Predictions of a model fitted to DFT (not first-principles results):

ML-r²SCAN+rVV10 with HSE06 band edges gives 1L-antimonene in contact with Ca2N (remark: this method failed a lab check) a φ_Bn of 0.63 eV.
ML-r²SCAN with HSE06's shift predicts that a-Ge19S38Te43 (remark: a learned potential made the glass; this method failed a lab check) has an estimated Tauc-plot optical bandgap of 0.94 eV.
an ML model of the study of a defect (r²SCAN, against HSE06's band edges) gives interstitial Zn in Al4GeO8 in C2/m (remark: further charges may be stable) a formation energy of the defect with the Fermi level at mid-gap, under growth conditions that favour it of 1.69 eV.
ML-r²SCAN+rVV10 predicts that I-42d SiO2(110) on P63/mmc Ti3SiC2(0001) (remark: this method failed a lab check) has a work of separation W_sep of 3.30 J m-2.